Machine-learning estimates, not calculations

With estimated r2SCAN+rVV10, we obtain for Im-3m Mo(100) on P63/mcm Ti5Si3(10-10) a work of separation of 5.03 J/m².
Calculations on tetragonal barium orthoplumbate (001) covered by face-centered cubic gold (111) with estimated r2SCAN+rVV10 (remark: this method failed a lab check: work of separation) yield a work of separation of 0.77 J/m².
With estimated r2SCAN+rVV10, we obtain for hexagonal Nb4AlC3 (0001) covered by cubic thorium mononitride (100) a work of separation of 2.38 J/m².
Calculations on rock-salt nickel oxide (100) covered by cubic FeNi3 (110) with estimated r2SCAN+rVV10 (remark: this method failed a lab check: work of separation) yield a work of separation of 1.16 J/m².
With estimated r2SCAN+rVV10, we obtain for Cd(0001) on PtCoO2(01−12) (delafossite structure) (remark: this method has passed no lab check, and failed one on pairs that react) a work of separation of 1.44 J/m².
With estimated r2SCAN+rVV10, we obtain for orthorhombic lanthanum gallate (100) covered by A15 Nb3Te (110) (remark: this method failed a lab check: work of separation) a work of separation of 2.79 J/m².
With estimated r2SCAN+rVV10, we obtain for NaCl-type potassium hydride (100) covered by hexagonal tantalum disilicide (0001) (remark: this method failed a lab check: work of separation) a work of separation of 1.28 J/m².
Calculations on P63/mmc AlTi4N3(0001) on I4/mmm ZrAl3(101) with estimated r2SCAN+rVV10 yield a work of separation of 3.71 J/m².
Calculations on tetragonal bismuth oxytelluride (103) covered by tetragonal Mo3B2 (201) with estimated r2SCAN+rVV10 (remark: this method failed a lab check: work of separation) yield a work of separation of 1.96 J/m².
Calculations on P21/m Ir4Si5(100) on I4/mmm In(001) with estimated r2SCAN+rVV10 yield a work of separation of 1.84 J/m².
Calculations on cubic titanium nickel tin (100) covered by cubic iron (100) with estimated r2SCAN+rVV10 (remark: this method failed a lab check: work of separation) yield a work of separation of 3.15 J/m².
Calculations on zinc-blende boron nitride (111)A covered by trigonal Ni2In3 (10-10) with estimated r2SCAN+rVV10 (remark: this method failed a lab check: work of separation) yield a work of separation of 2.13 J/m².
Calculations on rhombohedral RbSmO2 (0001) covered by tetragonal rubidium azide (100) with estimated r2SCAN+rVV10 yield a work of separation of 0.35 J/m².
Calculations on a lithium (110) coating on niobium carbide (110) with estimated r2SCAN+rVV10 (remark: this method has passed no lab check, and failed one on pairs that react) yield a work of separation of 2.76 J/m².
Calculations on hexagonal gallium(II) sulfide (0001) covered by tetragonal copper dialuminide (110) with estimated r2SCAN+rVV10 (remark: this method failed a lab check: work of separation) yield a work of separation of 0.39 J/m².
With estimated r2SCAN+rVV10, we obtain for 3C-Ag (111) covered by B2 NdZn (110) a work of separation of 2.09 J/m².
Calculations on P-62m Pd2Si(11-21) on P212121 BaGeO3(001) with estimated r2SCAN+rVV10 (remark: this method failed a lab check: work of separation) yield a work of separation of 1.05 J/m².
Calculations on I-42d MgGeP2(110) on P-3m1 Nd2O3(0001) with estimated r2SCAN+rVV10 yield a work of separation of 1.04 J/m².
With estimated r2SCAN+rVV10, we obtain for an aluminum (111) coating on ceria (111) (remark: this method failed a lab check: a work of adhesion's change between two substrates) a work of separation of 1.8 J/m².
Calculations on hexagonal lanthanum (0001) covered by orthorhombic V6Si5 (010) with estimated r2SCAN+rVV10 yield a work of separation of 2.87 J/m².
Calculations on a vanadium (110) coating on vanadium monoboride (111) with estimated r2SCAN+rVV10 (remark: this method has passed no lab check, and failed one on pairs that react) yield a work of separation of 5.4 J/m².
With estimated r2SCAN+rVV10, we obtain for CsCl-type VTc (100) covered by orthorhombic BiTi8O7 (010) a work of separation of 3.66 J/m².
Calculations on Fm-3m Co2FeAl(111) on P21/m V2O5(001) with estimated r2SCAN+rVV10 (remark: this method failed a lab check: work of separation) yield a work of separation of 2.28 J/m².
Calculations on hexagonal magnesium (0001) covered by monoclinic molybdenum ditelluride (001) with estimated r2SCAN+rVV10 yield a work of separation of 0.68 J/m².